Estimates, from a fitted model

# ML-estimated thermal conductivity [W/(m K)]; ML-estimated shear modulus [gigapascals]; ML-estimated melting point [K]; ML-estimated volume per atom [Å³]
TlRbS 0.75, 7.9, 840, 32.8
AgPrF4 (P-6, #174) 1.18, 28, 1200, 14.59
SrSi1.97Ga0.03 6.6, 33, 1400, 23.5
Cu3NbS3.5Se0.5 (P-43m, #215) 2.94, 27, 1400, 20.4
Ge2.95Sn0.05F3.71O0.22 1.05, 11, 500, 17.22
In5RbS8 1.41, 20, 1200, 23.8
V9Se11 2.84, 49, 1600, 17.95
Ce8Bi2S15 0.84, 32, 1800, 24.6
ScPNi 6.8, 90, 1900, 14.03
K2CsTbV2O8 1.76, 25, 1500, 17.42
Cd0.1Mn0.9Te 1.61, 18, 1300, 26.9
ErAgS2 (R3m) 1.10, 23, 1500, 22.4
KYZr2O6 3.03, 80, 2400, 13.65
CuSb2Pt 29.0, 36, 1000, 19.90
Ba5Zn2H2O8 1.44, 31, 1400, 15.95
GaGe2As3 7.3, 31, 920, 23.0